Formula  Symmetry  Theory  Index of refraction along c at a wavelength of 589 nm
CaMgCuCO5  I-42m  ML-r2SCAN shifted to the HSE06 gap  1.73
Rb5AsS4Cl2  Amm2  ML-r2SCAN+rVV10 shifted to the HSE06 gap  1.78
Ca3BiI3 (calcium bismuth iodide)  P-1  ML-r2SCAN+rVV10 shifted to the HSE06 gap  2.72
NaAgS  P4/nmm  ML-r2SCAN+rVV10 shifted to the HSE06 gap  2.53
NaMg2InO4 (sodium magnesium indium oxide)  I-42m  ML-r2SCAN+rVV10 shifted to the HSE06 gap  1.76
NaBa3TaS6 (sodium barium tantalum sulfide)  R-3c  ML-r2SCAN+rVV10 shifted to the HSE06 gap  2.97
ScTaO3S  Cm  ML-r2SCAN+U shifted to the HSE06 gap  2.43
LiTlTe (lithium thallium telluride)  P4/nmm  ML-r2SCAN+rVV10 shifted to the HSE06 gap  3.98
Ca3Mg2Ge3Cl16  C2  ML-r2SCAN+rVV10 shifted to the HSE06 gap  1.90
Ba3CaCu8O16 (barium calcium copper oxide)  I4/mmm  ML-r2SCAN shifted to the HSE06 gap  2.64
Rb2Gd2AgPb2F14  C2/m  ML-r2SCAN shifted to the HSE06 gap  1.61
CsKTl4Br14 (cesium potassium thallium bromide)  Pnma  ML-r2SCAN shifted to the HSE06 gap  2.25
K3Li3Sc6CdTe13  I4/m  ML-r2SCAN+rVV10 shifted to the HSE06 gap  3.52
Np3Nb6PO25  C222  ML-r2SCAN+rVV10 shifted to the HSE06 gap  2.18
Cs16TeRh8N40O7  Cm  ML-r2SCAN+rVV10 shifted to the HSE06 gap  2.24
Mg3NiTe4N8O36  Cmme  ML-r2SCAN+U shifted to the HSE06 gap  1.78